These calculated values have been blurred a little, so none is exact

We ran approximate HSE06 on the nearest-neighbour pair of Ge on the Ga sublattice and a single Ga vacancy in β-Ga2O3 (space group C2/m) (remark: v_Ga can rearrange into a lower defect) and found that its binding energy (positive if they attract) (Ge_Ga(+1) + v_Ga(-1) → Ge_Ga–v_Ga(0)) is 0.84 eV.
When Au replacing a Si atom next to Bi at a Si site in silicon is calculated with approximate HSE06, the fixed-charge binding energy (q = +1) is 0.75 eV.
When a single Cu interstitial as a nearest neighbour of the Al_Si substitutional defect in α-quartz SiO2 (space group P3221) is calculated with approximate HSE06 (remark: the host may rearrange around Al_Si–Cu_i(-2); the host may rearrange around Cu_i(-1)), the reaction energy gain for Al_Si(-1) + Cu_i(-1) → Al_Si–Cu_i(-2) is -0.76 eV.
We ran approximate HSE06 on interstitial C and S on the C sublattice side by side in 4H-SiC and found that its energy released by the reaction S_C(+2) + C_i(-1) → S_C–C_i(+1) is 1.39 eV.